Estimated by a model fitted to DFT

{"compound": "monoclinic HfO2", "space_group": "P21/c", "system": "one Cr atom in an interstitial position directly beside C at a site normally held by O", "method": "ML-estimated HSE06", "remark": "shallow levels aren't counted", "+2/+1 level relative to the VBM [eV]": 2.48}
{"compound": "diamond cubic Si", "space_group": "Fd-3m", "system": "Ti on Si's site next to interstitial N", "method": "surrogate HSE06", "remark": "shallow levels aren't counted", "thermodynamic 0/-1 level above the valence band [eV]": 0.81}
{"compound": "wurtzite AlN", "space_group": "P63mc", "system": "B-on-Al substitution directly beside one Fe atom in place of a host Al atom", "method": "ML-estimated HSE06", "remark": "shallow levels aren't counted", "0/-1 level, VBM-referenced [eV]": 3.3}
{"compound": "4H-SiC", "system": "complex of Ni at an interstitial site and substitutional B on the Si site at nearest-neighbour separation", "method": "ML-predicted HSE06", "remark": "shallow levels aren't counted", "ε(0/-1) referenced to the valence band edge [eV]": 1.89}
{"compound": "α-quartz SiO2", "system": "complex of an Ag_Si substitution and substitutional sulfur on the oxygen sublattice", "method": "surrogate HSE06", "remark": "shallow levels aren't counted", "-1/-3 ionization level above the VBM [eV]": 5.1}
{"compound": "HfZrO4", "space_group": "Pc", "system": "nearest-neighbour configuration of Cd occupying one Hf site and a vacant Zr site, an ordered alloy", "method": "estimated HSE06", "remark": "shallow levels aren't counted", "energy of the -4/-6 transition above the valence band top [eV]": 2.32}
{"compound": "θ-Al2O3", "system": "N_O-Y_Al complex", "method": "ML-predicted HSE06", "remark": "shallow levels aren't counted", "transition level above valence band (+3/+2) [eV]": 0.46}
{"compound": "wurtzite GaN", "space_group": "P63mc", "system": "Ag on Ga's site next to interstitial Ni", "method": "surrogate HSE06", "remark": "shallow levels aren't counted", "+2/+1 charge-state transition energy above the VBM [eV]": 0.07}
{"compound": "β-Si3N4", "system": "first-neighbour pair formed by one Ca atom in place of a host Si atom and C occupying one Si site", "method": "estimated HSE06", "remark": "shallow levels aren't counted", "(+1/0) level measured from the valence band maximum [eV]": 0.64}
{"compound": "cubic BN", "system": "O in place of one N atom next to P in place of one N atom", "method": "ML-HSE06", "remark": "shallow levels aren't counted", "ε(+1/-1) above the valence band maximum [eV]": 5.04}
{"compound": "beta-Ga2O3", "space_group": "C2/m", "system": "Ag on Ga's site next to Al on Ga's site", "method": "surrogate HSE06", "remark": "shallow levels aren't counted", "transition level above valence band (0/-1) [eV]": 1.51}
{"compound": "zinc-blende InP", "space_group": "F-43m", "system": "nearest-neighbor pair of a nickel interstitial and a B_In substitution", "method": "estimated HSE06", "remark": "shallow levels aren't counted", "transition level above valence band (+2/+1) [eV]": 0.29}